Q: What does ML-r²SCAN give for Ca7ZrCo4Cu4N4 (I4/m)?
A: The rigidity modulus is 40.4 GPa.

Q: What does ML-DD-RSH-CAM give for a N substitutional on O (NO) in LiGeBO4 (I-4) (remark: further charges may be stable)?
A: The (+1/0) charge transition level above the VBM is 3.04 eV.

Task: estimate the ML-r²SCAN result for the (113) face of La5In21Ir2Au2 (P4/mmm).
Answer: WF 3.91 eV

Q: What does ML-r²SCAN give for La4CuC (C2/c)?
A: The plasma frequency is 2.03 eV.

Q: What does ML-r²SCAN give for Na3ICl2O12 (Pnma)?
A: The valence-band hole effective mass is 13.9 m_0.

Task: estimate the ML-RPBE result for the (111) face of HfTi2PdN (P4/mmm).
Answer: RPBE adsorption energy of S -3.28 eV

Q: What does ML-r2SCAN+rVV10 give for P6_3/mmc Zn (0001) on P6_3/mmc Ru (0001), fit 2 (remark: this method failed a lab check)?
A: The work per unit area to separate the interface into two free surfaces is 3.39 J/m².

Task: estimate the ML-r2SCAN+rVV10 result for S38Se38Ge24 glass (remark: a learned potential made the glass).
Answer: formation energy per atom -0.16 eV/atom

Task: estimate the ML-HSE06 with spin–orbit coupling result for Zn0.3125Mg0.6875S/GaAs0.625P0.375 on Ge(110) (remark: this method failed a lab check).
Answer: Ev(first layer) - Ev(second layer) -2.13 eV

Q: What does ML-r2SCAN+rVV10 with HSE06 band edges give for AgMg (110)/BeAl2O4 (101)?
A: The Ec − EF at the interface is 3.86 eV.

Q: What does ML-r2SCAN+rVV10 give for P6_3/mmc Mg (0001) on Ia-3d Y3Al5O12 (100) (remark: this method failed a lab check)?
A: The work per unit area to separate the interface into two free surfaces is 1.12 J/m².

Q: What does ML-r2SCAN+rVV10 give for C24H28N2O6 (P-1)?
A: The predicted bandgap energy is 2.71 eV.